Rough figures, taken from calculations and perturbed at random.

For interstitial lithium at the interface of germanium grown on (110)-oriented silicon (1.59 x 10^14 cm^-2), the approximate HSE solute energy difference (germanium interior minus silicon interior) is -0.1 eV.
The approximate r²SCAN prediction for the E(dopant in In0.5Ga0.5P) − E(dopant in GaAs) of As- or P-site Sb at the In0.5Ga0.5P-on-GaAs(001) interface (1.56 x 10^14 cm^-2) is about 0.16 eV.
The E(dopant in Al0.5Ga0.5As) − E(dopant in GaAs) for Al- or Ga-site Mg at the Al0.5Ga0.5As-on-GaAs(001) interface (1.56 x 10^14 cm^-2), according to approximate HSE, is 0.13 eV.
In the case of O incorporated on the P sublattice at the In0.5Al0.5P-on-In0.5Ga0.5P(001) interface (1.55 x 10^14 cm^-2), the E(dopant in In0.5Al0.5P) − E(dopant in In0.5Ga0.5P) from approximate r²SCAN is -0.9 eV.
The table lists the approximate r²SCAN solute partitioning energy from silicon into Si0.5Ge0.5 for an interstitial F atom at the Si0.5Ge0.5-on-Si(110) interface (1.19 x 10^14 cm^-2) (remark: the alloy is an ordered stand-in) as about 0.03 eV.
For the E(dopant in In0.5Ga0.5P) − E(dopant in GaAs) for As- or P-site N at the In0.5Ga0.5P-on-GaAs(001) interface (1.56 x 10^14 cm^-2), the approximate HSE value is -0.21 eV.
Next is S incorporated on the N sublattice at the AlN-on-GaN(0001) interface (2.85 x 10^14 cm^-2), where approximate HSE puts the E(dopant in AlN) − E(dopant in GaN) at 0.6 eV.
Q: What is the approximate r²SCAN E(dopant in AlN) − E(dopant in GaN) for Al- or Ga-site Zn at the AlN-on-GaN(0001) interface (2.85 x 10^14 cm^-2)? A: 0.20 eV.
Using approximate HSE, we find that the solute energy difference (germanium interior minus silicon interior) for the Ge/Si(001) heterostructure with an interfacial Ge or Si atom replaced by Sn (1.69 x 10^14 cm^-2) is -0.1 eV.
Approximate r²SCAN E(dopant in Al0.25Ga0.75As) − E(dopant in GaAs) for C incorporated on the As sublattice at the Al0.25Ga0.75As-on-GaAs(001) interface (1.56 x 10^14 cm^-2): about -0.1 eV.
Next is the Ge/Si(110) heterostructure with an interfacial Ge or Si atom replaced by In (1.59 x 10^14 cm^-2), where approximate r²SCAN puts the solute energy difference (germanium interior minus silicon interior) at -0.38 eV.
Estimated solute partitioning energy from silicon into Si0.75Ge0.25 for a substitutional Te impurity (Ge or Si site) at the Si0.75Ge0.25-on-Si(001) interface (1.69 x 10^14 cm^-2) (remark: the alloy is an ordered stand-in) (approximate HSE): about -0.09 eV.
Method: approximate HSE; property: E(dopant in In0.5Ga0.5As) − E(dopant in InP); structure: As- or P-site Bi at the In0.5Ga0.5As-on-InP(001) interface (1.43 x 10^14 cm^-2); value: -0.08 eV.
Approximate r²SCAN predicts the E(dopant in In0.5Al0.5As) − E(dopant in In0.5Ga0.5As) for Se incorporated on the As sublattice at the In0.5Al0.5As-on-In0.5Ga0.5As(001) interface (1.44 x 10^14 cm^-2) to be about 0.21 eV.
In the approximate HSE description of Al- or Ga-site Fe at the Al0.25Ga0.75N-on-GaN(0001) interface (2.85 x 10^14 cm^-2), the E(dopant in Al0.25Ga0.75N) − E(dopant in GaN) is about -0.11 eV.
The approximate r²SCAN functional places the E(dopant in In0.5Ga0.5P) − E(dopant in GaAs) for Ga- or In-site Sc at the In0.5Ga0.5P-on-GaAs(001) interface (1.56 x 10^14 cm^-2) at -0.56 eV.
